ML estimates for possibly hypothetical materials (not calculations):

With ML-r2SCAN, we obtain for the (11-20) surface of hexagonal Mg3B6C8 in No. 173 a surface formation energy of 1.89 J m-2.
With ML-r2SCAN+rVV10, we obtain for tetragonal Ta5Ge3(110) grown on trigonal tellurium(10-10) (remark: this method failed a lab check) a work of separation of 2.94 J m-2.
With ML-r2SCAN, we obtain for amorphous Ti71Cu29 (remark: a learned potential made the glass; the modulus is about 15% above a fully relaxed glass's) an elastic modulus of 92 GPa.
Calculations on a neutral Va_O center in monoclinic calcium pyrovanadate in No. 12 (in the oxygen-rich limit) with ML-r2SCAN+U yield a ΔEf of 4.69 eV.
With ML-r2SCAN, we obtain for PtCr2W in P4/mmm an E_f of -0.04 eV/atom.
Calculations on an O_i center in monoclinic scandium(III) tellurite in No. 14 with ML-HSE06 (remark: further charges may be stable) yield a (+/0) level relative to the valence band maximum of 1.02 eV.
With ML-RPBE, we obtain for the (10-10) surface of hexagonal HgNi3 in No. 194 a DFT-RPBE adsorption energy E_ads of O of 0.85 eV.
Calculations on orthorhombic Cu14BaO8 in No. 22 with ML-r2SCAN+U yield an effective mass of electrons of 1.45 mₑ.
Calculations on SrCu2Bi2 in P21/m with ML-HSE06 yield a predicted E_gap of 0.00 eV.
With ML-r2SCAN, we obtain for orthorhombic Ta2Ba2O7 in No. 36 an electronic contribution to the dielectric constant of 4.28.
With ML-r2SCAN+rVV10, we obtain for trigonal tin disulfide (0001) grown on cubic lanthanum aluminate (110) (remark: this method failed a lab check) a work of separation of 0.35 J m-2.
Calculations on the Ir–La antisite pair in orthorhombic IrLa3 in No. 62 (charge: 0) with ML-r2SCAN yield a close anti-site pair energy of 4.17 eV.
With an ML model of the study of a defect (r2SCAN, against HSE06's band edges), we obtain for O vacancy in Mg2Ti3Zn2Ge3O16 in C2/c (remark: further charges may be stable) a defect formation energy (DFE) with EF at the center of the band gap, under defect-favoring growth conditions of 0.18 eV.
Calculations on I4/mmm TiAl3(112) on R-3m LiRhO2(10-14) with ML-r2SCAN+rVV10 with HSE06 band edges (remark: this method failed a lab check) yield a ΦBn of 1.45 eV.
With ML-HSE06+SOC, we obtain for the interface of InxAl1−xP (x = 0.375) with AlxGa1−xAs (x = 0.75), (001) orientation, at the in-plane lattice constant of In0.1875Ga0.8125As (remark: this method failed a lab check) a valence band offset (In0.375Al0.625P relative to Al0.75Ga0.25As) of -0.35 eV.
With ML-HSE06+SOC, we obtain for the interface of InxAl1−xP (x = 0.3125) with MgS1−xSex (x = 0.1875), (001) orientation, at the in-plane lattice constant of GaAs (remark: this method failed a lab check) a valence band offset (In0.3125Al0.6875P relative to MgS0.8125Se0.1875) of 1.62 eV.
With ML-r2SCAN+rVV10, we obtain for Rb4TcB3I28 in Cc an E_f of -0.48 eV/atom.
With ML-r2SCAN, we obtain for the (10-12) surface of trigonal AlScZn2S5 in No. 156 an ionization energy of 6.08 eV.
With ML-r2SCAN with HSE06's shift, we obtain for amorphous Al65Ti29Hf6 oxide (remark: a learned potential made the glass; this method failed a lab check) a predicted Tauc gap of 4.33 eV.
With ML-r2SCANh, we obtain for tetragonal GaZn2AgTe4 in No. 82 an electronic contribution to the dielectric constant of 8.2.
With ML-r2SCAN, we obtain for orthorhombic LiCN2H in No. 57 an electronic contribution to the dielectric constant of 2.70.
Calculations on rhombohedral Bi2Te2Se(0001) grown on hexagonal lanthanum fluoride selenide (10-12), lattice match 2 with ML-r2SCAN+rVV10 (remark: this method failed a lab check) yield a work of separation of 0.37 J m-2.
Calculations on orthorhombic MoY2Ba3O9 in No. 71 with ML-r2SCAN yield an effective mass of electrons of 1.48 mₑ.
Calculations on the (102) surface of monoclinic GeIr2Te3 in No. 4 with ML-r2SCAN yield a hydrogen adsorption energy calculated with the r²SCAN functional of -0.65 eV.
Calculations on Sc5Si3 on c-BN(110) with ML-r2SCAN yield an interfacial energy σ of 2.52 J m-2.
Calculations on amorphous Dy2O3 on Si with ML-r2SCAN with hybrid band edges (remark: a learned potential made the glass; this method failed a lab check; 4f levels left out) yield a conduction band offset (Dy2O3 relative to Si) of 1.46 eV.
With ML-r2SCAN+rVV10, we obtain for P63/mmc Mg(0001) on I4/mcm Mo5Si3(100) (remark: this method failed a lab check) a work of separation of 2.39 J m-2.
With ML-r2SCAN+rVV10, we obtain for amorphous 28.2Ga2O3–35.9SnO2–17.9GeO2–17.9TiO2 (mol%) (remark: a learned potential made the glass) a ρ of 5.39 g/cm3.
Calculations on La3Sn7/AlGaN2(10-10) with ML-r2SCAN with HSE06 band edges (remark: this method failed a lab check) yield a ΦBn of 1.90 eV.
Calculations on a neutral V_Ag center in tetragonal Ag2TlGe3BAs12Se25 in No. 82 (in the silver-rich limit) with ML-r2SCAN+rVV10 yield a ΔEf of 0.74 eV.
With ML-r2SCAN, we obtain for monoclinic La4CrTe8 in No. 12 an E_f of -1.47 eV/atom.
With ML-DD-r2SCANH with spin-orbit coupling, we obtain for monoclinic HfFe2Ba4TeO12 in No. 12 a predicted E_gap of 4.00 eV.